Estimated by a model fitted to DFT

At the surrogate r²SCAN+rVV10 level, Pmn21 Cu2MgSiSe4(010) on P-1 Bi4O7(010) shows an interface separation energy of 0.34 J/m^2.

According to surrogate r²SCAN+rVV10, Ta₄AlC₃(0001) (P6₃/mmc) with a RuB₂(100) (Pmmn) overlayer has an interface separation energy of 4.86 J/m^2.

According to surrogate r²SCAN+rVV10, PbTi₃O₇(001) (P2₁/m) with an InGaO₃(0001) (P6₃/mmc) overlayer has an interface separation energy of 1.15 J/m^2.

At the surrogate r²SCAN+rVV10 level, KH(110) (Fm3̄m) with a TiSe(101̄0) (P6₃/mmc) overlayer (remark: this method failed a lab check: work of separation) shows an interface separation energy of 0.24 J/m^2.

At the surrogate r²SCAN+rVV10 level, TaN(101̄0) (P6̄m2) with an In(110) (I4/mmm) overlayer shows an interface separation energy of 1.08 J/m^2.

According to surrogate r²SCAN+rVV10, P213 PtAl(100) on I4/m Ta4N5(001) has an interface separation energy of 2.13 J/m^2.

According to surrogate r²SCAN+rVV10, SrMg₂Sb₂(0001) (P3̄m1) with a TiSe(101̄0) (P6₃/mmc) overlayer (remark: this method failed a lab check: work of separation) has an interface separation energy of 0.43 J/m^2.

According to surrogate r²SCAN+rVV10, P42/mnm IrO2(100) on I-42d AgGaTe2(101) (remark: this method failed a lab check: work of separation) has an interface separation energy of 1.48 J/m^2.

According to surrogate r²SCAN+rVV10, the Ti-ended Ti₂AlC(0001)–Mg(0001) interface (remark: this method has passed no lab check, and failed one on pairs that react) has a work of interfacial separation per unit area of 2.65 J/m^2.

According to surrogate r²SCAN+rVV10, CaF₂(111) (Fm3̄m) with an Y₂Si₂O₇(110) (C2/m) overlayer has an interface separation energy of 1.25 J/m^2.

According to surrogate r²SCAN+rVV10, Pm-3m NdB6(111) on Pm-3m HfIr3(111) has an interface separation energy of 4.44 J/m^2.

At the surrogate r²SCAN+rVV10 level, NbGa₃(001) (I4/mmm) with a RuO₂(100) (P4₂/mnm) overlayer shows an interface separation energy of 3.05 J/m^2.

At the surrogate r²SCAN+rVV10 level, Ti₃Al(0001) (P6₃/mmc) with a Bi₄Se₃(0001) (R3̄m) overlayer shows an interface separation energy of 2.65 J/m^2.

According to surrogate r²SCAN+rVV10, InVO₄(010) (Cmcm) with a PtSi(011) (Pnma) overlayer (remark: this method failed a lab check: work of separation) has an interface separation energy of 1.74 J/m^2.

At the surrogate r²SCAN+rVV10 level, BeTe(110) (F4̄3m) with a SrTl(111) (Pm3̄m) overlayer (remark: this method failed a lab check: work of separation) shows an interface separation energy of 0.59 J/m^2.

At the surrogate r²SCAN+rVV10 level, As₂Te₃(001) (C2/m) with a TiIr₃(100) (Pm3̄m) overlayer (remark: this method failed a lab check: work of separation) shows an interface separation energy of 3 J/m^2.

At the surrogate r²SCAN+rVV10 level, BaMoO₄(001) (I4₁/a) with a Cu(100) (Fm3̄m) overlayer (remark: this method failed a lab check: work of separation) shows an interface separation energy of 0.74 J/m^2.

At the surrogate r²SCAN+rVV10 level, Be(101̄0) (P6₃/mmc) with a Zr₂Se(100) (Pnnm) overlayer shows an interface separation energy of 2.15 J/m^2.

According to surrogate r²SCAN+rVV10, YZn(110) (Pm3̄m) with a LiTl(111) (Pm3̄m) overlayer has an interface separation energy of 1.64 J/m^2.

At the surrogate r²SCAN+rVV10 level, Fm-3m ThN(100) on Pnna GeAsSe(001) (remark: this method failed a lab check: work of separation) shows an interface separation energy of 1.58 J/m^2.

At the surrogate r²SCAN+rVV10 level, Ca(100) (Fm3̄m) with a Zr₃Si(100) (P4₂/n) overlayer shows an interface separation energy of 1.81 J/m^2.

At the surrogate r²SCAN+rVV10 level, the BaWO₄(101)–Cd(0001) interface (remark: this method failed a lab check: a work of adhesion's change between two substrates) shows a work of interfacial separation per unit area of 0.45 J/m^2.

At the surrogate r²SCAN+rVV10 level, Na₂HgO₂(001) (I4/mmm) with a Tm(0001) (P6₃/mmc) overlayer (remark: this method failed a lab check: work of separation) shows an interface separation energy of 2.66 J/m^2.

According to surrogate r²SCAN+rVV10, ZnS(110) (F4̄3m) with a GdScO₃(110) (Pnma) overlayer has an interface separation energy of 0.74 J/m^2.